cubic CaSbP$_2$ (P4$_3$32, No. 212) by ML-r2SCAN -> Poisson ratio 0.291
Zr4GaN2 (Cmcm) by ML-r2SCAN -> Poisson ratio 0.257
hexagonal La$_2$V$_3$Pt$_3$Ge$_3$ (P-62m, No. 189) by ML-r2SCAN -> Poisson ratio 0.311
Ti4NbPd3 (P4/mmm) by ML-r2SCAN -> Poisson ratio 0.393